ML-r2SCAN+rVV10 predicts that cubic niobium (100)/monoclinic Sb2AsS2 (20-1) (remark: this method failed a lab check) has a work of separation of 3.31 J/m².

ML-HSE06 gives orthorhombic C8H20BLiO4 (P2_12_12) an electronic permittivity of 2.15.

ML-r2SCAN gives cubic MnAl2O4 (Fd-3m) (remark: without LO-TO splitting) a highest zone-center phonon of 765 cm-1.

ML-r2SCAN+rVV10 predicts that the (131) face of monoclinic KCsGa2Te3 (P2/m) has a surface energy of 0.32 J/m2.

ML-r2SCAN+rVV10 gives rhombohedral GaAlGe2Se2 (R3m) a shear modulus of 24.2 GPa.

ML-r2SCAN+U predicts that triclinic LuFe8CoO12 (P-1) has a static dielectric constant of 18.0.

ML-r2SCAN predicts that Al–Y–Ca–O–N glass (30.4 at.% Al, 7.7 at.% Y, 4.7 at.% Ca, 47.4 at.% O and 9.7 at.% N) (remark: a learned potential made the glass) has a static dielectric constant of 11.2.

ML-r2SCAN+rVV10 gives the (11-20) face of rhombohedral Nb2PdSc3 (R-3m) a work function of 3.60 eV.